Estimated by a model fitted to DFT

## zinc-blende InP, -1 state of N in interstitial configuration
ML-predicted HSE06 results
migration barrier: 1.67 eV

## c-Si, interstitial Co next to interstitial Fe
ML-HSE06 results
binding energy of the pair in charge state 0: 0.34 eV

## monoclinic ZrO2, nearest-neighbour pair of substitutional C on the O site and the Fe interstitial
surrogate HSE06 results
remark: shallow levels aren't counted
ε(+8/+7) measured down from the conduction band edge: 3.64 eV

## monoclinic HfO2, Sn_Hf-Co_i complex
estimated HSE06 results
remark: shallow levels aren't counted
transition level above valence band (-2/-3): 5.38 eV

## rutile GeO2, interstitial N beside a Co_i interstitial
ML-predicted HSE06 results
binding energy for E_F pinned at mid-gap: 1.1 eV

## wurtzite GaN, Li on Ga's site next to interstitial N
estimated HSE06 results
remark: shallow levels aren't counted
transition level for 0/-1 relative to the VBM: 1.58 eV

## B4 ZnO, Ag occupying one Zn site immediately neighbouring Cu on the Zn sublattice
estimated HSE06 results
remark: shallow levels aren't counted
charge transition level (0/-1) below the conduction band minimum: 1.32 eV

## cubic Y2O3 (Ia-3), complex of Ca on the Y site and a Cu interstitial
surrogate HSE06 results
charge-neutral pair binding energy: 4.86 eV

## hafnon, HfSiO4, Al_Si-Cl_O complex
estimated HSE06 results
energy lowering upon pairing, Al_Si(+1) + Cl_O(+1) → Al_Si–Cl_O(+2): 1.05 eV

## 4H-SiC, K atom at an interstitial site beside S in place of one C atom
ML-predicted HSE06 results
remark: shallow levels aren't counted
transition level below conduction band (+2/+1): 1.08 eV

## rock-salt MgO, Zn at a site normally held by Mg as a nearest neighbour of Co at an interstitial site
surrogate HSE06 results
remark: shallow levels aren't counted
charge transition level (+1/0) below the conduction band minimum: 1.27 eV

## α-Al2O3, Fe on Al's site next to Te on O's site
estimated HSE06 results
association energy for Fe_Al(0) + Te_O(+2) → Fe_Al–Te_O(+2): 1.22 eV

## cubic BAs (F-43m), Ge on the B sublattice immediately neighbouring one Ge atom in place of a host B atom
surrogate HSE06 results
binding energy for all-neutral constituents: -0.46 eV

## TiO2 (P42/mnm), Fe migration by the interstitial mechanism, rutile, charge 0
ML-predicted r2SCAN results
hopping barrier for long-range diffusion: 0.7 eV

## quartz (SiO2) (P3221), Sb on Si's site next to interstitial Si
surrogate HSE06 results
binding energy evaluated at the valence band's top: -1.67 eV

## hexagonal La2O3, complex of C occupying one La site and one C atom in place of a host La atom at nearest-neighbour separation
surrogate HSE06 results
binding energy (positive if they attract) (C_La(-3) + C_La(-3) → C_La–C_La(-6)): 1.44 eV

## 2H-WSe2, O_Se-O_i complex
estimated HSE06 results
stabilization energy of the pair in O_Se(0) + O_i(0) → O_Se–O_i(0): 0.52 eV

## HfZrO4 (Pc), Mg_Zr substitution beside Br substituting for O, an ordered alloy
ML-estimated HSE06 results
remark: shallow levels aren't counted
position of the +1/-1 level above the VBM: 1.38 eV

## GaAs (F-43m), Cd hopping via vacancies, zinc-blende, on Ga's site, paired with a vacancy of Ga, charge -4
surrogate r2SCAN results
migration barrier: 2.07 eV

## bixbyite In2O3, Ni in place of one In atom paired with an extra, interstitial N atom
ML-HSE06 results
binding energy with pair and constituents neutral: 2.02 eV

## zinc-blende ZnSe (F-43m), nearest-neighbour pair of Ge substituting for Zn and one Mn atom in place of a host Zn atom
estimated HSE06 results
remark: shallow levels aren't counted
+1/0 ionization level above the VBM: 1.64 eV

## crystalline InGaZnO4, with Ga and Zn ordered in rows, substitutional Mg on the Ga site immediately neighbouring Lu on the In sublattice
ML-predicted HSE06 results
binding energy associated with Lu_In(0) + Mg_Ga(-1) → Lu_In–Mg_Ga(-1): 0.03 eV

## rhombohedral perovskite LaAlO3, Ca-on-La substitution next to the Ni_Al substitutional defect
ML-HSE06 results
remark: shallow levels aren't counted
transition level above valence band (+1/0): 0.49 eV

## wurtzite AlN, As on N's site next to B on Al's site
ML-HSE06 results
energy lowering upon pairing, As_N(0) + B_Al(0) → As_N–B_Al(0): 1.19 eV

## zinc-blende SiGe (F-43m), B at a site normally held by Si paired with Ni at an interstitial site at nearest-neighbour distance, an ordered alloy
ML-HSE06 results
binding energy for B_Si(-1) + Ni_i(+1) + h⁺ → B_Si–Ni_i(+1): 0.56 eV

## fluorite CaF2, single P atom replacing Ca in the first coordination shell of Y on the Ca sublattice
surrogate HSE06 results
binding energy at E_F = the conduction band's bottom: 1.12 eV

## tungstenite (WS2) (P63/mmc), nearest-neighbour configuration of Mo on the W sublattice and F occupying one S site
estimated HSE06 results
pair binding energy (F_S(-1) + Mo_W(0) → F_S–Mo_W(-1)): 0.12 eV

## cubic BN, Cd at a B site beside C on the B site
ML-predicted HSE06 results
remark: shallow levels aren't counted
+1/0 level below the conduction band minimum: 5.21 eV

## zinc-blende ZnS, La on Zn's site next to O on S's site
ML-predicted HSE06 results
remark: shallow levels aren't counted
transition level for +1/-1 relative to the VBM: 3.33 eV

## diamond-cubic carbon, vacancy-mediated vanadium diffusion on the carbon sublattice, charge state +2
estimated r2SCAN results
migration barrier: 7.55 eV

## zinc-blende CdTe, Si occupying one Cd site with the P_Te substitutional defect as its nearest neighbour
estimated HSE06 results
neutral binding energy: 2.04 eV

## 2H-MoS2, Re-on-Mo substitution adjacent to one Li atom in an interstitial position
surrogate HSE06 results
remark: shallow levels aren't counted
E(+1/0) − E_VBM: 1.38 eV